Estimates for ideal, clean interfaces

rhombohedral KBrO3 (11-20) with an orthorhombic Ru5Si3 (100) overlayer by estimated r2SCAN+rVV10 (remark: this method failed a lab check: work of separation) -> work of separation 3.62 J/m²
Imm2 Cu2GeTe3(121) on C2/m Hf2Te(100) by estimated r2SCAN+rVV10 -> work of separation 1.46 J/m²
rocksaline MgMoN2 (10-12) with a cubic HoTe (100) overlayer by estimated r2SCAN+rVV10 (remark: this method failed a lab check: work of separation) -> work of separation 1.5 J/m²
Fm-3m ThN(100) on Pm-3m FeCo(110) by estimated r2SCAN+rVV10 -> work of separation 2.7 J/m²
Fm-3m Au(110) on P6/mmm NbAu2(11-20) by estimated r2SCAN+rVV10 -> work of separation 2.87 J/m²
Pm-3m RbCaF3(100) on Pnnm PtO2(110) by estimated r2SCAN+rVV10 -> work of separation 1.47 J/m²
tetragonal SnO2 (100) with a hexagonal V2AlC (10-10) overlayer by estimated r2SCAN+rVV10 (remark: this method failed a lab check: work of separation) -> work of separation 1.75 J/m²
orthorhombic SrSnO3 (001) with a spinel Mg2GeO4 (110) overlayer by estimated r2SCAN+rVV10 -> work of separation 3.22 J/m²